{"compound": "MoO2(100) [P42/mnm] on top of AlN(11-20) [P63mc], coincidence cell 3", "method": "ML-r²SCAN+rVV10 with HSE06 band edges", "remark": "this method failed a lab check", "ΦBp [eV]": 2.3}
{"compound": "TiC(100) [Fm-3m] on top of Ta2O5(100) [C2/c]", "method": "ML-r²SCAN+rVV10 with HSE06 band edges", "remark": "this method failed a lab check", "ΦBp [eV]": 3.5}
{"compound": "P42/mnm MoO2(101) on Pnnm FeSe2(010)", "method": "ML-r²SCAN+rVV10 with HSE06 band edges", "remark": "this method failed a lab check", "ΦBp [eV]": 0.8}
{"compound": "Ni3N(10-11) [P6322] on top of Cu2MgSiSe4(110) [Pmn21]", "method": "ML-r²SCAN+rVV10 with HSE06 band edges", "remark": "this method failed a lab check", "ΦBp [eV]": 1.1}
{"compound": "TmMg(110) [Pm-3m] on top of CuBS2(110) [I-42d]", "method": "ML-r²SCAN+rVV10 with HSE06 band edges", "remark": "this method failed a lab check; 4f levels left out", "ΦBp [eV]": 1.7}
{"compound": "Pnma Ni2Si(001) on Fm-3m Be2C(111)", "method": "ML-r²SCAN+rVV10 with HSE06 band edges", "remark": "this method failed a lab check", "ΦBp [eV]": 0.6}
{"compound": "NbB2(11-20) [P6/mmm] on top of BaSnO3(100) [Pm-3m]", "method": "ML-r²SCAN+rVV10 with HSE06 band edges", "remark": "this method failed a lab check", "ΦBp [eV]": 3.0}
{"compound": "PtSb(10-11) [P63/mmc] on top of SmSI(0001) [R-3m]", "method": "ML-r²SCAN+rVV10 with HSE06 band edges", "remark": "this method failed a lab check; 4f levels left out", "ΦBp [eV]": 2.2}
{"compound": "In(101) [I4/mmm] on top of PbI2(0001) [P63mc] [4H polytype]", "method": "ML-r²SCAN+rVV10 with HSE06 band edges", "remark": "this method failed a lab check", "ΦBp [eV]": 2.6}
{"compound": "Fm-3m Al(100) on C2/c Y2SiO5(10-1)", "method": "ML-r²SCAN+rVV10 with HSE06 band edges", "remark": "this method failed a lab check", "ΦBp [eV]": 4.8}
{"compound": "Ta2Se(001) [P4/nmm] on top of CsN3(110) [I4/mcm]", "method": "ML-r²SCAN+rVV10 with HSE06 band edges", "remark": "this method failed a lab check", "ΦBp [eV]": 1.6}
{"compound": "TaSe3(10-1) [P21/m] on top of Si3N4(10-10) [P31c]", "method": "ML-r²SCAN+rVV10 with HSE06 band edges", "remark": "this method failed a lab check", "ΦBp [eV]": 1.6}
{"compound": "TaN(11-20) [P-62m] on top of SrSnO3(001) [Pnma]", "method": "ML-r²SCAN+rVV10 with HSE06 band edges", "remark": "this method failed a lab check", "ΦBp [eV]": 3.3}
{"compound": "P-3m1 Sb2Te(0001) on I4/mmm Pr2O2Te(101)", "method": "ML-r²SCAN+rVV10 with HSE06 band edges", "remark": "this method failed a lab check; 4f levels left out", "ΦBp [eV]": 0.1}
{"compound": "TaO2(110) [P42/mnm] on top of WS2(0001) [P63/mmc]", "method": "ML-r²SCAN+rVV10 with HSE06 band edges", "remark": "this method failed a lab check", "ΦBp [eV]": 1.0}
{"compound": "Pm-3n W(110) on F-43m AlSb(110)", "method": "ML-r²SCAN+rVV10 with HSE06 band edges", "remark": "this method failed a lab check", "ΦBp [eV]": 0.6}
{"compound": "Ti3O(0001) [P-31c] on top of RbN3(112) [I4/mcm]", "method": "ML-r²SCAN+rVV10 with HSE06 band edges", "remark": "this method failed a lab check", "ΦBp [eV]": 4.0}
{"compound": "P4/mmm CoPt(101) on F-43m ZnTe(110)", "method": "ML-r²SCAN+rVV10 with HSE06 band edges", "remark": "this method failed a lab check", "ΦBp [eV]": 1.1}
{"compound": "NiGe(001) [Pnma] on top of LuNbO4(010) [C2/c]", "method": "ML-r²SCAN+rVV10 with HSE06 band edges", "remark": "this method failed a lab check", "ΦBp [eV]": 4.5}
{"compound": "TiAl3(001) [I4/mmm] on top of AgI(110) [F-43m]", "method": "ML-r²SCAN+rVV10 with HSE06 band edges", "remark": "this method failed a lab check", "ΦBp [eV]": 1.6}
{"compound": "YSb(100) [Fm-3m] on top of CuScS2(11-20) [P3m1]", "method": "ML-r²SCAN+rVV10 with HSE06 band edges", "remark": "this method failed a lab check", "ΦBp [eV]": 1.1}
{"compound": "Pm-3m YPd3(110) on F-43m HoAuSn(110)", "method": "ML-r²SCAN+rVV10 with HSE06 band edges", "remark": "this method failed a lab check; 4f levels left out", "ΦBp [eV]": -0.2}
{"compound": "C2/m CuAl(001) on F-43m BP(111)B", "method": "ML-r²SCAN+rVV10 with HSE06 band edges", "remark": "this method failed a lab check", "ΦBp [eV]": 0.8}
{"compound": "Al(100) [Fm-3m] on top of TlInSe2(110) [I4/mcm]", "method": "ML-r²SCAN+rVV10 with HSE06 band edges", "remark": "this method failed a lab check", "ΦBp [eV]": 0.7}
{"compound": "Pd3Sn(100) [Pm-3m] on top of AlN(11-20) [P63mc]", "method": "ML-r²SCAN+rVV10 with HSE06 band edges", "remark": "this method failed a lab check", "ΦBp [eV]": 2.4}
{"compound": "I4/mmm Mn2Au(001) on P42/nmc HfO2(001)", "method": "ML-r²SCAN+rVV10 with HSE06 band edges", "remark": "this method failed a lab check", "ΦBp [eV]": 4.9}
{"compound": "Pd3S(001) [Cmcm] on top of Bi4Si3O12(110) [I-43d]", "method": "ML-r²SCAN+rVV10 with HSE06 band edges", "remark": "this method failed a lab check", "ΦBp [eV]": 2.5}
{"compound": "Pm-3m FeRh(110) on I-42d AgGaSe2(110)", "method": "ML-r²SCAN+rVV10 with HSE06 band edges", "remark": "this method failed a lab check", "ΦBp [eV]": 1.3}
{"compound": "YAg(100) [Pm-3m] on top of HoN(100) [Fm-3m]", "method": "ML-r²SCAN+rVV10 with HSE06 band edges", "remark": "this method failed a lab check; 4f levels left out", "ΦBp [eV]": 1.0}
{"compound": "Nb3Pt(100) [Pm-3n] on top of MgTiO3(0001) [R-3]", "method": "ML-r²SCAN+rVV10 with HSE06 band edges", "remark": "this method failed a lab check", "ΦBp [eV]": 4.6}
{"compound": "YSe(100) [Fm-3m] on top of SnSe(100) [Pnma]", "method": "ML-r²SCAN+rVV10 with HSE06 band edges", "remark": "this method failed a lab check", "ΦBp [eV]": 1.1}
{"compound": "Pm-3m NdCd(110) on Pbam PbZrO3(011)", "method": "ML-r²SCAN+rVV10 with HSE06 band edges", "remark": "this method failed a lab check; 4f levels left out", "ΦBp [eV]": 3.1}